Approximate values from a learned model for possibly hypothetical materials (not simulated directly)

Calculations on the CdSe1−xTex (x = 0.6875)/InxAl1−xSb (x = 0.0625) heterojunction (substrate: AlSb(001)) with ML-HSE06 + SOC (remark: this method failed a lab check) yield an Ev(CdSe0.3125Te0.6875) - Ev(In0.0625Al0.9375Sb) of -0.43 eV.
Calculations on the InxGa1−xSb (x = 0.5)/HgxZn1−xTe (x = 0.625) heterojunction (substrate: GaSb(001)) with ML-HSE06 + SOC (remark: this method failed a lab check) yield an Ev(In0.5Ga0.5Sb) - Ev(Hg0.625Zn0.375Te) of 0.32 eV.
With ML-HSE06 + SOC, we obtain for the Si1−xGex (x = 0.875)/Si1−xGex (x = 0.21875) heterojunction (substrate: Si0.5Ge0.5(001)) (remark: this method failed a lab check) an Ev(Si0.125Ge0.875) - Ev(Si0.78125Ge0.21875) of 0.56 eV.
Calculations on the AlxGa1−xSb (x = 0.4375)/HgxZn1−xTe (x = 0.25) heterojunction (substrate: GaSb(110)) with ML-HSE06 + SOC (remark: this method failed a lab check) yield an Ev(Al0.4375Ga0.5625Sb) - Ev(Hg0.25Zn0.75Te) of 0.36 eV.
Calculations on the In0.25Ga0.75As0.6875Sb0.3125/In0.25Al0.1875Ga0.5625As0.875Sb0.125 heterojunction (substrate: Zn0.5Cd0.5Se(001)) with ML-HSE06 + SOC (remark: this method failed a lab check) yield an Ev(In0.25Ga0.75As0.6875Sb0.3125) - Ev(In0.25Al0.1875Ga0.5625As0.875Sb0.125) of 0.27 eV.
With ML-HSE06 + SOC, we obtain for the InAs1−xPx (x = 0.1875)/GaAs1−xSbx (x = 0.4375) heterojunction (substrate: Zn0.375Cd0.625Se(001)) (remark: this method failed a lab check) an Ev(InAs0.8125P0.1875) - Ev(GaAs0.5625Sb0.4375) of -0.35 eV.
With ML-HSE06 + SOC, we obtain for the InxGa1−xAs (x = 0.75)/HgxCd1−xSe (x = 0.25) heterojunction (substrate: InAs0.0625P0.9375(110)) (remark: this method failed a lab check) an Ev(In0.75Ga0.25As) - Ev(Hg0.25Cd0.75Se) of 0.52 eV.
Calculations on the indium antimonide/Hg0.6875Cd0.3125S0.6875Te0.3125 heterojunction (substrate: ZnTe(001)) with ML-HSE06 + SOC (remark: this method failed a lab check) yield an Ev(InSb) - Ev(Hg0.6875Cd0.3125S0.6875Te0.3125) of 1.06 eV.
With ML-HSE06 + SOC, we obtain for In0.1875Al0.75Ga0.0625As/In0.1875Al0.125Ga0.6875P on GaAs(001) (remark: this method failed a lab check) an Ev(In0.1875Al0.75Ga0.0625As) - Ev(In0.1875Al0.125Ga0.6875P) of 0.10 eV.
With ML-HSE06 + SOC, we obtain for the Si1−xGex (x = 0.40625)/Hg0.125Zn0.125Mg0.75S heterojunction (substrate: GaAs(110)) (remark: this method failed a lab check) an Ev(Si0.59375Ge0.40625) - Ev(Hg0.125Zn0.125Mg0.75S) of 2.17 eV.
Calculations on the In0.0625Al0.625Ga0.3125As/ZnSe1−xTex (x = 0.375) heterojunction (substrate: GaAs(001)) with ML-HSE06 + SOC (remark: this method failed a lab check) yield an Ev(In0.0625Al0.625Ga0.3125As) - Ev(ZnSe0.625Te0.375) of 0.01 eV.
Calculations on MgSe0.5Te0.5/Hg0.1875Zn0.8125Te on AlSb(110) with ML-HSE06 + SOC (remark: this method failed a lab check) yield an Ev(MgSe0.5Te0.5) - Ev(Hg0.1875Zn0.8125Te) of -1.16 eV.